In place of calculations or measurements, all entries below give a machine-learned model's estimate of what the named method would yield. Some random noise has been added.

The estimated r2SCAN+rVV10 number for the work of separation after relaxation of Cu(111) bonded to AlF3(01-12) with phosphorus impurities at 4.2e14 cm⁻² in between (remark: this method failed a lab check: a work of adhesion's change between two substrates) is 0.6 J/m2.
For selenium on the Si sublattice sitting between the CaGe film and the SiGe(001) surface (remark: an idealized interface), estimated DFT-r2SCAN gives the interfacial segregation energy as -1.4 eV.
For the complex formed by arsenic at the calcium position and aluminum at the calcium position in calcium fluoride (Fm$\bar{3}$m), the binding energy E$_b$ (neutral pair from neutral constituents, > 0 is attractive) at the estimated DFT-HSE06 level of theory is 1.1 eV.
For Cr(110) deposited over boron impurities at 4.3e14 cm⁻² on TaN-terminated ε-TaN-type TaN(11-21) (remark: this method has passed no lab check, and failed one on pairs that react), the relaxed interfacial work of separation at the estimated r2SCAN+rVV10 level of theory is about 3.6 J/m2.
The estimated DFT-HSE06 number for the overall cluster binding energy (all species neutral, positive when more stable than the fully separated parts) of a dopant-vacancy complex of composition AlB3V in Ge is 0.44 eV.
